compound	space group	system	method	remark	result
amorphous In93Co7 oxide	-	-	ML-r2SCAN+rVV10	a learned potential made the glass	density (d) 6.82 g/cm^3
Ga5Ti5Li6O2 (11-22) surface	P63/mcm, No. 193	-	ML-r2SCAN meta-GGA	-	DFT-r2SCAN adsorption energy of atomic fluorine -2.80 eV
junction between β-(AlxGa1−x)2O3 (x = 0.375) and β-AlInxGa1−xO3 (x = 0.5) on a (−201) β-Al0.5Ga1.5O3 substrate	-	-	an ML model of a dielectric-dependent hybrid+SOC	this method failed a lab check	conduction band offset ΔEc (positive if lower in β-Al0.75Ga1.25O3) -0.37 eV
SiGe(110) with a triiron silicide overlayer	-	-	ML-r2SCAN meta-GGA	-	interface energy per unit area 2.13 J m⁻²
LiH3Te2O6	Pc, No. 7	-	ML-HSE06 hybrid DFT	-	optical dielectric constant 3.37
RhLi4F7	F-43m, No. 216	-	ML-r2SCAN meta-GGA	-	effective mass (holes) 22.1 m_e
Al2AsP (112) surface	P-4m2, No. 115	-	ML-RPBE	-	ΔE_ads(OH) at the RPBE level -0.04 eV
Ga5MnSc	P4/mmm, No. 123	-	ML-r2SCAN meta-GGA	-	predicted Eg 0.00 eV
Si	Im-3m, No. 229	isolated Sn impurity	ML-r2SCAN meta-GGA	-	dissolution energy from the elemental solute 1.36 eV
TlPt2B2	I4/mmm, No. 139	-	ML-r2SCAN meta-GGA	-	modulus of rigidity (G) 28.0 GPa
2L-PtTeI2	-	-	ML-r2SCAN+rVV10	this method failed a lab check	ideal work of separation 0.291 J m⁻²
Nb2NiO6	P-31m, No. 162	-	ML-HSE06 hybrid DFT	-	predicted Eg 4.16 eV
junction between lanthanum gallate and SrZrxSn1−xO3 (x = 0.5) on a (001) LaAl0.5Ga0.5O3 substrate	-	-	an ML model of a dielectric-dependent hybrid+SOC	this method failed a lab check	conduction band offset ΔEc (positive if lower in LaGaO3) 0.60 eV
CoCeAsO	P4/nmm, No. 129	-	ML-r2SCAN meta-GGA	-	ωp 1.81 eV
Al3In2Hf2	P6/mmm, No. 191	-	ML-r2SCAN, quasi-harmonic to first order	-	r²SCAN orientation-averaged coefficient of linear thermal expansion at 300 K 11.6 ×10⁻⁶ K⁻¹
junction between GaAs1−xPx (x = 0.9375) and In0.25Al0.0625Ga0.6875As on a (001) AlAs0.875Sb0.125 substrate	-	-	ML-HSE06+SOC	this method failed a lab check	conduction band offset ΔEc (positive if lower in GaAs0.0625P0.9375) -0.20 eV
La3AgSn4Au8	R3m	-	ML-r2SCAN meta-GGA	-	enthalpy of formation -0.59 eV per atom
amorphous Si62Ba26Al12 oxide	-	-	ML-r2SCAN with HSE06's shift	a learned potential made the glass; this method failed a lab check	predicted band gap energy by the Tauc method 6.30 eV
SnTl2S3	Immm, No. 71	-	ML-r2SCAN+rVV10	-	B0 39.5 GPa
Sc0.9Ta0.1O1.6/3C-SiC stack	-	-	ML-r2SCAN with hybrid band edges	a learned potential made the glass; this method failed a lab check	CBO (Sc0.9Ta0.1O1.6 relative to 3C-SiC) 2.42 eV
AuIn2(111) contact to 1L-PtSe2	-	-	ML-r2SCAN+rVV10 with HSE06 band edges	this method failed a lab check	n-type Schottky barrier height 0.75 eV
ZrSr6O8	Fm-3m, No. 225	-	ML-r2SCAN meta-GGA	-	average lattice thermal conductivity κL at 300 K without isotope scattering (Boltzmann transport equation, r2SCAN) 4.7 W/m·K
Zn5Au3Ca2 (110) surface	P-4m2, No. 115	-	ML-r2SCAN meta-GGA	-	work function 3.70 eV
In3HfLa3O15	Amm2, No. 38	-	ML-r2SCAN meta-GGA	-	B0 127 GPa
AlSc4LiSi2	I4/mcm, No. 140	-	ML-r2SCAN meta-GGA	-	enthalpy of formation -0.57 eV per atom
VMoP4	Cm	-	ML-r2SCAN meta-GGA	-	modulus of rigidity (G) 126 GPa
monolayer SnSe on Pt(111)	-	-	ML-r2SCAN+rVV10 with HSE06 band edges	this method failed a lab check	n-type Schottky barrier height 0.87 eV
glassy SiO2-La2O3-Y2O3-MgO (molar ratio 77.9:12.2:4.1:5.8)	-	-	ML-r2SCAN meta-GGA	a learned potential made the glass	per-atom formation energy -3.16 eV per atom
monolayer ZrS3 on graphite	-	-	ML-r2SCAN+rVV10	-	work per unit area to rigidly separate the interface 0.32 J m⁻²
Cs2Cu2HfTe4	R3	-	ML-r2SCAN+rVV10	-	predicted Eg 1.68 eV
R3m germanium telluride (11-20) with a F-43m indium phosphide (110) overlayer	-	-	ML-r2SCAN+rVV10	this method failed a lab check	work of separation W_sep 0.87 J m⁻²
glassy Ta2O5-Nb2O5-TeO2 (molar ratio 40.7:22:37.4)	-	-	ML-r2SCAN+rVV10	a learned potential made the glass	elastic modulus (E) 74 GPa